Machine-learning estimates, not calculations

Formula & Functional & Remark & Work of separation [J/m²] \\
\hline
tetragonal diiron boride (101)/tetragonal Hf$_{2}$Ge(211) interface & ML-predicted r2SCAN+rVV10 & - & 3.7 \\
Pbcm TlF(100) on Fm-3m LuN(100) & ML-predicted r2SCAN+rVV10 & - & 0.6 \\
ruthenium aluminide (110) in contact with C54-structured titanium disilicide (010) & ML-predicted r2SCAN+rVV10 & this method has passed no lab check, and failed one on pairs that react & 4.3 \\
orthorhombic copper monotelluride (001)/rhombohedral cadmium chloride (0001) interface & ML-predicted r2SCAN+rVV10 & this method failed a lab check: work of separation & 0.2 \\